Crystal	Symmetry	Functional	Maximum e31,f [C/m²]
Y11W12SbO48	P1	ML-r2SCAN+U and HSE06	0.7
cobalt lanthanum oxide CoLa3O6	R3	ML-r2SCAN+U	1.1
mercury beryllium oxide HgBeO2	Pna2_1	ML-DFT-r2SCAN	0.9
Hg2NbO3N	Cmc2_1	ML-DFT-r2SCAN	1.1
chromium dinitride	P-6m2	ML-DFT-r2SCAN	1.5
BaYMgWO6	P2_1	ML-DFT-r2SCAN	0.5
yttrium tin phosphide Y3Sn6P11	P4bm	ML-DFT-r2SCAN	0.26
Ca2AsPO7	Cm	ML-DFT-r2SCAN	0.6
KCa(SiO3)F	P-6m2	ML-DFT-r2SCAN	0.21
Zn2WO4(SeO3)	P2_1	ML-DFT-r2SCAN	0.36
Cr2GaSbO6	R3	ML-r2SCAN+U and HSE06	0.8
La3FeInSe7	P63	ML-r2SCAN and HSE06	0.8